Estimated by a model fitted to DFT

According to estimated r²SCAN+rVV10, Fm-3m Ca(111) on R-3m PdCoO2(0001) has a work of separation of 5.23 J/m².